BSi2Sr (space group P6222), B_Si–Si_B double antisite, charge: 0 by ML-DFT-r2SCAN → energy to exchange two nearby atoms 1.58 eV
Ru(0001) on a Ca-terminated orthorhombic perovskite-structured CaTiO3(010) substrate by ML-r²SCAN+rVV10 with HSE06 band edges → electron barrier 1.05 eV
YInO3(11-20) (P63cm)/BN(0001) (P63/mmc) by ML-r²SCAN+rVV10 with HSE06 band edges → valence offset (film less substrate) -0.18 eV
Cs2K3O6Pu (space group C2/m) by ML-DFT-r2SCAN → static permittivity 10.8